Predictions of a model fitted to DFT for materials that may not exist (not first-principles results):

ML-r²SCAN+U gives monoclinic SrGe$_{7}$V$_{8}$O$_{32}$ [Cm, monoclinic] a predicted energy band gap of 1.00 eV.